Machine-learning estimates, not calculations

α-Al2O3 [R-3c], Be_Al-Te_O complex / estimated HSE06 / energy released by the reaction Be_Al(+1) + Te_O(+2) → Be_Al–Te_O(+3) 3.67 eV
InGaZnO4 [P2/m], Nb on interstitial sites in the +5 charge state, ordered crystalline / ML-predicted r2SCAN / rate-limiting migration barrier 1.64 eV
wurtzite GaN, interstitial fluorine beside a nitrogen vacancy / ML-HSE06 / neutral-state association energy 4.13 eV
3C-SiC, interstitial Co carrying total charge +2 / ML-estimated r2SCAN / rate-limiting migration barrier 2.43 eV
AlN, Te_int [+2], wurtzite / ML-estimated r2SCAN / migration barrier 1.63 eV
zinc-blende GaAs [F-43m], I on the As sublattice paired with Ni on the Ga sublattice at nearest-neighbour distance / surrogate HSE06 / binding energy of the pair in charge state +1 0.86 eV
monoclinic HfO2 [P21/c], Ca substituting for Hf and a single Fe interstitial side by side / ML-estimated HSE06 (remark: shallow levels aren't counted) / CBM-referenced depth of ε(+2/+1) 4.54 eV
β-Ga2O3, nearest-neighbour pair of Sr occupying one Ga site and Ag substituting for Ga / surrogate HSE06 / neutral binding energy 0.67 eV
silicon, Li at an interstitial site and a single S atom replacing Si on neighbouring sites / surrogate HSE06 (remark: shallow levels aren't counted) / ε(+2/+1) − E_V 0.06 eV
SiGe, ordered as zinc blende (the real alloy is random), nearest-neighbour configuration of a single Cu atom replacing Si and a single Ga atom replacing Si / surrogate HSE06 / fixed-charge binding energy for Cu_Si(-1) + Ga_Si(-1) → Cu_Si–Ga_Si(-2) -0.2 eV
zinc-blende GaP, Se on P's site next to interstitial K / ML-estimated HSE06 / pair binding energy at total charge +2 -0.39 eV
Ag [Fm-3m], Ca_Ag + V_Ag complex, fcc / surrogate r2SCAN / migration barrier 0.75 eV
TiN, P(Ti) diffusing via V(Ti), rock-salt / surrogate r2SCAN / long-range migration barrier 3.5 eV
alpha-quartz SiO2 [P3221], single Zr atom replacing Si immediately neighbouring interstitial N / ML-predicted HSE06 (remark: shallow levels aren't counted) / ε(+2/+1) − E_V 0.81 eV
zinc-blende InP [F-43m], nearest-neighbor pair of Li on the In site and substitutional Ba on the In sublattice / ML-predicted HSE06 / reaction energy gain for Ba_In(-1) + Li_In(-1) → Ba_In–Li_In(-2) 0.41 eV
C-type Y2O3, Ta on the Y sublattice next to one Be atom in place of a host Y atom / estimated HSE06 / binding energy (positive if they attract) (Be_Y(0) + Ta_Y(+2) → Be_Y–Ta_Y(+2)) 0.52 eV
zinc-blende AlAs, Zr at a site normally held by Al adjacent to substitutional Zr on the Al site / surrogate HSE06 / complex binding energy for total charge +2 -0.21 eV
zircon, ZrSiO4, Fe_Zr substitutional defect immediately neighbouring one Be atom in place of a host Si atom / estimated HSE06 / binding energy (positive if they attract) (between neutral defects) 0.8 eV
zinc-blende ZnS, complex of substitutional Te on the S site and an extra H atom between lattice sites at nearest-neighbour separation / ML-predicted HSE06 / binding energy of the neutral pair 0.14 eV
hexagonal La2O3, first-neighbour pair formed by substitutional Se on the O site and Zr substituting for La / ML-estimated HSE06 / fixed-charge binding energy for Se_O(0) + Zr_La(-1) → Se_O–Zr_La(-1) 0.86 eV
monoclinic ZrO2, Sn occupying one Zr site with the F_O substitutional defect as its nearest neighbour / ML-estimated HSE06 / neutral binding energy 1.07 eV
BN, Br interstitial with charge -1, zinc-blende / ML-predicted r2SCAN / rate-limiting migration barrier 2.57 eV
rhombohedral LaAlO3, complex of Sr in place of one Al atom and Ta on the Al site / estimated HSE06 / association energy for Sr_Al(-1) + Ta_Al(+2) → Sr_Al–Ta_Al(+1) 0.42 eV
zinc-blende CdTe [F-43m], one Zn atom in place of a host Cd atom immediately neighbouring an extra Ni atom between lattice sites / ML-predicted HSE06 / fixed-charge binding energy for Zn_Cd(0) + Ni_i(0) → Zn_Cd–Ni_i(0) 0.14 eV
diamond-cubic Ge, Te on Ge's site next to Zn on Ge's site / ML-HSE06 / binding energy, neutral complex from neutral partners 2.95 eV
rutile TiO2, P at a site normally held by O and a vacancy left by a missing Ti atom side by side / estimated HSE06 / charge-neutral pair binding energy 6.31 eV
Cu2O [Pn-3m], yttrium replacing a copper atom paired with a copper interstitial / estimated HSE06 / binding energy (positive if they attract) (Fermi level at the conduction band's bottom) 0.76 eV
bulk 2H-WSe2, Ca_W substitution paired with an oxygen interstitial / ML-HSE06 / binding energy (positive if they attract) (Fermi level at mid-gap) 0.65 eV
alpha-quartz GeO2 [P3121], Cl substituting for O paired with K on the Ge site / surrogate HSE06 / energy gain upon Cl_O(+1) + K_Ge(+1) → Cl_O–K_Ge(+2) 1.16 eV
C [Fd-3m], O on C's site next to interstitial C / ML-estimated HSE06 / energy lowering upon pairing, O_C(-1) + C_i(0) → O_C–C_i(-1) 5.74 eV
YOF [R-3m], interstitial sodium diffusion, rhombohedral, charge +1 / ML-estimated HSE06 / migration energy 1.84 eV
bulk 2H-WS2, complex of Sb in place of one W atom and Ti in place of one W atom / ML-estimated HSE06 / complex binding energy for total charge -2 -0.44 eV